Calculated results with some random noise added

Compound  Symmetry  Case  Method  Remark  Result
4H-SiC  P63mc  F_C substitutional defect as a nearest neighbour of one O atom in an interstitial position  approximate HSE06  -  location of ε(+1/0) above the valence band edge 2.29 eV
zinc-blende GaAs  -  nearest-neighbour pair of As substituting for Ga and B substituting for Ga  approximate HSE06  -  ε(+1/0) above the valence band maximum 0.94 eV
monoclinic ZrO2  -  complex of the Al_Zr substitutional defect and the Ca_Zr substitutional defect at nearest-neighbour separation  approximate HSE06  the host may rearrange around Al_Zr–Ca_Zr(0); the host may rearrange around Al_Zr–Ca_Zr(-1)  ε(0/-1) above the valence band maximum 0.6 eV
zinc-blende AlAs  -  nearest-neighbor pair of a vacancy on the Al site and O replacing an As atom  approximate HSE06  -  transition level above valence band (0/-1) 0.66 eV
wurtzite GaN  P63mc  V_N defect next to an empty Ga lattice site  approximate HSE06  -  energy of the +1/0 transition above the valence band top 0.83 eV
monoclinic HfO2  -  Ba_Hf-S_O complex  approximate HSE06  Ba_Hf–S_O(+4) may not be converged  ε(+4/+2) − E_V 2.08 eV
MgO  Fm-3m  vacancy on the magnesium site beside nitrogen replacing an oxygen atom  approximate HSE06  N_O–v_Mg can rearrange into a lower defect  position of the -2/-3 level above the VBM 3.99 eV
2H-MoS2  P63/mmc  interstitial H atom and the Ta_Mo substitutional defect side by side  approximate HSE06  -  0/-1 thermodynamic level (from VBM) 1.57 eV
β-Ga2O3  C2/m  complex of Be at a Ga site and Ti substituting for Ga  approximate HSE06  -  transition level above valence band (0/-1) 3.64 eV
α-quartz SiO2  -  P on Si's site  approximate HSE06  -  thermodynamic +1/-1 level above the valence band 5.7 eV
fluorite CaF2  -  complex of the La_Ca substitutional defect and substitutional O on the F site at nearest-neighbour separation  approximate HSE06  the host may rearrange around La_Ca–O_F(+2)  transition level above valence band (+2/+1) 1.67 eV
wurtzite AlN  P63mc  O_N-N_i pair  approximate HSE06  O_N–N_i(+3) is lower with its parts further apart; the host may rearrange around O_N–N_i(+3); O_N–N_i(+2) is lower with its parts further apart; the host may rearrange around O_N–N_i(+2)  ε(+3/+2) referenced to the valence band edge -0.11 eV
sapphire (Al2O3)  -  substitutional Ge on the Al sublattice next to N substituting for O  approximate HSE06  -  ε(+1/0) referenced to the valence band edge 1.76 eV
bulk hexagonal BN  -  vacant N site next to C substituting for N  approximate HSE06  C_N–v_N(-1) has rearranged away from the named sites; at or just beyond a band edge in HSE06  ε(-1/-2) referenced to the valence band edge 5.56 eV
crystalline InGaZnO4, with Ga and Zn ordered in rows  -  complex of silicon replacing a gallium atom and a zinc vacancy  approximate HSE06  the host may rearrange around Si_Ga–v_Zn(+2); a lower state of Si_Ga–v_Zn(+2) may be missing  transition level above valence band (+2/-1) 0.57 eV
rutile SnO2  -  first-neighbour pair formed by one N atom in place of a host O atom and the Ta_Sn substitutional defect  approximate HSE06  N_O–Ta_Sn(+6) may not be converged; the host may rearrange around N_O–Ta_Sn(+6)  transition level for +6/+1 relative to the VBM 0.9 eV